Throughout this document, values are a machine-learned model's estimates of what the named functional would produce, not calculations or measurements. Some random noise has been added.

Note on a single vanadium atom replacing Si and an interstitial Fe atom side by side in SiGe (F-43m): neutral binding energy (referenced to the two isolated neutral defects, positive if pairing is favoured) with ML-estimated HSE06 is about 1.5 eV.
Checked the ML-estimated HSE06 incremental interstitial binding energy for a vacancy whose nearest neighbours include two Si in Ge with an interstitial Na atom attached (remark: all defects neutral) and got about 1.3 eV.
For the first-neighbour pair formed by interstitial vanadium and the S interstitial in Si, ML-estimated HSE06 gives the binding energy (cost of moving the two defects far apart, all species neutral) as about 0.99 eV.
The ML-estimated HSE06 result for the total binding energy (neutral cluster relative to all its separate neutral parts, positive if bound) of a cluster of three Bi and one B substituted next to a vacancy in Ge (Fd-3m) is 4.8 eV.
Note on O at an interstitial site and a substitutional Ca atom on neighbouring sites in Si (Fd-3m) (remark: all defects neutral): defect-defect binding energy with ML-estimated HSE06 is about 1.4 eV.
What does ML-estimated HSE06 give for the pair dissociation energy (energy needed to split the neutral pair into isolated neutral defects) of a defect pair in SiGe, ordered as zinc blende (the real alloy is random) with Ag on the Si sublattice next to the Si vacancy? about 1.8 eV.
ML-estimated HSE06 puts the attachment energy (one extra neutral interstitial joining a neutral cluster, positive if bound) for an interstitial Sc atom added to a complex of one vacancy and one Mg on adjoining lattice sites in silicon at about 3.2 eV.
For the interstitial detachment energy (cost of moving the added interstitial far from the cluster, all species neutral) of an interstitial Nb atom added to the vacancy-centred In2V cluster in Ge, ML-estimated HSE06 yields 2.0 eV.
For the association energy (energy released on pairing, with all species neutral) for the Fe-on-Ge substitution next to the Zn-on-Ge substitution in SiGe, ordered as zinc blende (the real alloy is random), the ML-estimated HSE06 value is 0.5 eV.
For the binding energy (energy released when two neutral defects form a neutral pair) of Bi substituting for Si as a nearest neighbour of an interstitial Na atom in silicon, ML-estimated HSE06 yields 0.0 eV.
The ML-estimated HSE06 complex binding energy (sum of the two neutral formation energies minus that of the neutral pair) for the 1NN complex of an extra vanadium atom between lattice sites with the Na-on-Ge substitution in SiGe is 2.65 eV.
